Provenance: each value below was estimated by a machine-learned model emulating the named method, and none was calculated or measured. Some random noise has been added.

If ML-estimated HSE06 is used for the O_i defect as a nearest neighbour of a single Co interstitial in germanium, the resulting defect-pair binding energy (all species neutral, positive for attraction) is 0.5 eV.
ML-estimated r2SCAN segregation energy (energy change on moving the dopant from inside the semiconductor to its most stable interface site) for substitutional As on the Si site at the buried interface of Gd3Si5-covered Si(110) (remark: an idealized interface): about -1.2 eV.
Within the ML-estimated r2SCAN approximation, the interfacial segregation energy (energy at the preferred interface site, taking the semiconductor interior as zero) for interstitial Zr sitting between the Pd2Ge film and the SiGe(001) surface (remark: an idealized interface) takes the value -2.47 eV.
The ML-estimated r2SCAN number for the segregation energy (final minus initial energy as the dopant leaves the semiconductor interior for the best interface site) of one Ta atom in an interstitial position located at the Si(001)/Ca5Ge3 boundary (remark: an idealized interface) is -1.4 eV.
Checked the ML-estimated r2SCAN best-site segregation energy (interface minus semiconductor interior) for the Pd interstitial at the interface that SiGe(001) forms with Be (remark: an idealized interface) and got -2.1 eV.
This section concerns a single Ge atom replacing Si at the interface of Pt2Ga3 (relaxed from COD 7221119) on Si(111) (remark: an idealized interface), whose segregation energy in ML-estimated r2SCAN is 0.2 eV.
ML-estimated HSE06 | the Cu_i defect adjacent to Ag on the Si sublattice in SiGe (F-43m) | pair binding energy (energy of the isolated neutral defects minus that of the neutral pair) | about 1.55 eV
Evaluating the binding energy for the nearest-neighbour pair of Na at a site normally held by Mo and the V_Mo defect in monolayer MoS2 (remark: all defects neutral) with ML-estimated HSE06 gives 1.2 eV.
Based on ML-estimated r2SCAN, the work of separation after relaxation for the Ni(001)/LiTaO3(11-20) (lithium niobate structure) interface with 8.6 atoms of H per square nanometre (remark: not checked against measurements) is estimated at 0.7 J/m2.
Here the trapping energy (energy released when the neutral cluster binds one more neutral interstitial) for a vacancy whose nearest neighbours include two S in Ge (Fd-3m) after capturing a single Ag interstitial is given by ML-estimated HSE06 as 2.8 eV.
The entry for the first-neighbour pair formed by the Ta_Ga substitutional defect and F at an interstitial site in Ga2O3 records the ML-estimated HSE06 association energy (energy released on pairing, with all species neutral) as 4.2 eV.
Density functional theory with ML-estimated HSE06 puts the interstitial trapping energy (energy before capture minus energy after, neutral charge states throughout) for one Al atom in an interstitial position held at a single Mg2V defect in Si at 3.0 eV.
According to ML-estimated r2SCAN, the relaxed work of separation (impurity left on the energetically preferred surface) for the Au(001)-on-CuAl2-type Ta2B(101) interface carrying 1/2 ML of B (remark: not checked against measurements) equals 2.7 J/m².
The ML-estimated r2SCAN number for the best-site segregation energy of the Be_Si substitutional defect at the interface of TaNi3 on Si(001) (remark: an idealized interface) is -2.16 eV.
Entry for a defect pair in monolayer MoS2 with an added Mo atom on top of the layer next to one Zr atom in place of a host Mo atom (remark: all defects neutral): ML-estimated HSE06 binding energy = 1.5 eV.
The predicted relaxed film-substrate work of separation for the Sb(0001)-on-V-ended SrVO3(001) (cubic perovskite structure) interface carrying 2.00 ML of P (remark: this method has passed no lab check, and failed one on pairs that react), using ML-estimated r2SCAN+rVV10, is 0.4 J/m².
Evaluating the complex binding energy (sum of the two neutral formation energies minus that of the neutral pair) for WSe2 (P63/mmc) in which the Se monovacancy has captured the S_i defect with ML-estimated HSE06 gives 4.47 eV.
